# Properties predicted by machine learning for known or invented materials

ML-r2SCAN run on triclinic AuSnAl11 (space group P1, triclinic) finished: spectral reflectance R(λ) at 450 nm = 85.5 %